According to ML-r2SCAN+rVV10, Pm-3m RuAl(100) on Fm-3m PbSe(100), fit 2 (remark: this method failed a lab check) has a work of separation of 2.96 J/m².

According to ML-DFT-r2SCAN, KB3P4O13 (I-4) has a shear modulus of 33.0 GPa.

According to ML-DFT-r2SCAN, Lu3Sc5Ni8 (Pm-3m) has a bulk modulus of 111 GPa.

According to ML-r2SCAN with HSE06 band edges, a F substitutional on O in K2CaP4O12 (I-4) (in the growth environment that most promotes this defect) (remark: further charges may be stable) has a formation energy with Fermi level in mid gap of 0.98 eV.

At the ML-r2SCAN with HSE06 band edges level, a N substitutional on O in Tb2O2Te (I4/mmm) (in the growth environment that most promotes this defect) (remark: further charges may be stable) shows a formation energy with Fermi level in mid gap of 0.05 eV.

At the ML-DFT-r2SCAN level, LiVO2F2 (P21/c) shows a formation energy of -2.84 eV/atom.

At the ML-r2SCAN+rVV10 level, the (100) surface of BaBi2S4 (P42/mnm) shows a surface energy of 0.47 J/m2.

According to ML-DFT-r2SCAN, Li3VS4 (P-43m) has a mean lattice thermal conductivity with one isotope of each element at 300 K by the Boltzmann equation in r2SCAN of 2.44 W/(m K).